formula, theory, remark, Young's modulus [GPa]
amorphous K₀.₇₈Ti₀.₂₂O₀.₈₃, ML-r2SCAN+rVV10, a learned potential made the glass, 30.7
amorphous Sb8Se92, ML-r2SCAN+rVV10, a learned potential made the glass, 12.6
amorphous K₅₂Sb₂₃Te₂₅, ML-r2SCAN+rVV10, a learned potential made the glass, 21.0
amorphous Al₅₈Ba₁₈Pb₂₄, ML-r2SCAN+rVV10, a learned potential made the glass, 44.9
amorphous B₂₈Nb₇₂ (2.901 g/cm3), ML-r2SCAN+rVV10, a learned potential made the glass, 252
amorphous Si₀.₄₄Ti₀.₃₉Al₀.₁₇O₁.₉₁₅, ML-r2SCAN+rVV10, a learned potential made the glass, 80
amorphous Hf62Ta22Si16 oxide, ML-r2SCAN+rVV10, a learned potential made the glass, 118
amorphous Zr₀.₄₈Ge₀.₃₃Si₀.₁₉O₂, ML-r2SCAN+rVV10, a learned potential made the glass, 91
amorphous Ge₃₀Sb₁₇Si₁₄Te₃₉, ML-r2SCAN+rVV10, a learned potential made the glass, 31.3
amorphous Si₀.₅₅Hf₀.₂₈Nb₀.₁₇O₂.₀₈₅, ML-r2SCAN+rVV10, a learned potential made the glass, 73
amorphous Ge₂₄Sb₇Se₆₉, ML-r2SCAN+rVV10, a learned potential made the glass, 14.6
amorphous In₂₆Sb₁₆Se₅₈, ML-r2SCAN+rVV10, a learned potential made the glass, 28.4
amorphous Ti oxynitride with 28% N, ML-r2SCAN+rVV10, a learned potential made the glass, 155
amorphous Ge₁₁In₁₄Se₆₁Te₁₄, ML-r2SCAN+rVV10, a learned potential made the glass, 20.3
amorphous Si₀.₅N₀.₄₄B₀.₀₆ (2.596 g/cm3), ML-r2SCAN+rVV10, a learned potential made the glass, 184
amorphous Al₀.₅₈Zn₀.₂₄Sn₀.₁Hf₀.₀₈O₁.₄₇, ML-r2SCAN+rVV10, a learned potential made the glass, 139
amorphous S62Zr38 oxide, ML-r2SCAN+rVV10, a learned potential made the glass, 58
amorphous Ge₅₇Se₃₁Te₁₂, ML-r2SCAN+rVV10, a learned potential made the glass, 36.7
amorphous Co45B22P33, ML-DFT (r2SCAN), a learned potential made the glass; the modulus is about 15% above a fully relaxed glass's, 170
amorphous Sn52Ga32Zn16 oxide, ML-r2SCAN+rVV10, a learned potential made the glass, 125
"amorphous LaYOxNy (La:Y = 87:13, O:N = 82:18)", ML-r2SCAN+rVV10, a learned potential made the glass, 74
amorphous C₅₃Ni₃₀Si₁₇ (2.401 g/cm3), ML-r2SCAN+rVV10, a learned potential made the glass, 194
amorphous B₁₅Co₅₄P₃₁, ML-DFT (r2SCAN), a learned potential made the glass; the modulus is about 15% above a fully relaxed glass's, 175
"amorphous SiAlOxNy (Si:Al = 86:14, O:N = 58:42)", ML-r2SCAN+rVV10, a learned potential made the glass, 151
amorphous Sn41Ga26In19Zn14 oxide, ML-r2SCAN+rVV10, a learned potential made the glass, 120
amorphous Fe59W32Zr9, ML-DFT (r2SCAN), a learned potential made the glass; the modulus is about 15% above a fully relaxed glass's, 153
amorphous Ge₃₅Se₅₆Zn₉, ML-r2SCAN+rVV10, a learned potential made the glass, 26.3
amorphous B₀.₉₁Ta₀.₀₉O₁.₅₉, ML-r2SCAN+rVV10, a learned potential made the glass, 37.4
amorphous Ni₀.₆Mo₀.₄, ML-DFT (r2SCAN), a learned potential made the glass; the modulus is about 15% above a fully relaxed glass's, 159
"amorphous SiAlBaOxNy (Si:Al:Ba = 59:23:18, O:N = 76:24)", ML-r2SCAN+rVV10, a learned potential made the glass, 89
"amorphous HfAlOxNy (Hf:Al = 91:9, O:N = 84:16)", ML-r2SCAN+rVV10, a learned potential made the glass, 159
amorphous P₀.₄₇Ga₀.₃₂Zn₀.₁₁Hf₀.₁O₁.₉₆₅, ML-r2SCAN+rVV10, a learned potential made the glass, 65